A fitted model's guesses for known or invented materials

At the ML-r²SCAN+rVV10 level, amorphous tin germanium lanthanum gallium oxide (Sn₀.₄₂Ge₀.₃La₀.₁₇Ga₀.₁₁O₁.₈₆) (remark: a learned potential made the glass) shows a Young's modulus of 97 GPa. At the ML-DFT (r2SCAN) level, a-Se-S-As (31 at.% S and 17 at.% As, balance Se) (remark: a learned potential made the glass) shows a static dielectric constant of 8. At the ML-DFT (r2SCAN) level, a (102̄) slab of Y₃ScAl₄O₁₂ (space group No. 6) shows an E_vac − E_VBM of 6.4 eV. According to ML-DFT (r2SCAN), RbK₃Ag₁₂Se₈ (space group No. 166) has a high-frequency dielectric constant ε∞ (r2SCAN) of 6.4. At the ML-DFT (r2SCAN) level, HfV3In2N2 (space group Cm) shows a formation enthalpy of -0.8 eV/atom. According to ML-DFT (r2SCAN), Ti₂InC (space group No. 8) has a K0 of 135 GPa. At the ML-DFT (r2SCAN) level, Li₄AlSbO₆ (space group No. 5) shows an effective mass of holes of 2.8 m0. At the ML-r²SCAN+rVV10 level, La₆Hf₂Se₃S (space group No. 12) shows a K0 of 66 GPa.